Estimates, from a fitted model

# ML-estimated forbidden gap [eV]; ML-estimated bulk modulus [GPa]; ML-estimated atomic volume [Å³ per atom]
Cs2ZrI5.33Cl0.67: 2.22 11.5 42.6
CsAl3O5: 6.80 81 14.32
BeIn2Te4: 1.51 32.5 31.4
BeAl2H8: 6.19 14.5 11.70
LaTlSe2: 1.88 35.7 31.3
In0.4Ga0.6As0.58P0.42: 1.45 73 23.6
Ta8Ca3P2O28: 4.42 157 12.87
Rb2Zn3Se8Sn2: 1.99 21.0 29.5